# Properties predicted by machine learning for known or invented materials (not simulated directly)

ML-r²SCAN+rVV10 gives K3MoTe3 [P-1] an estimated band gap of 0.8 eV.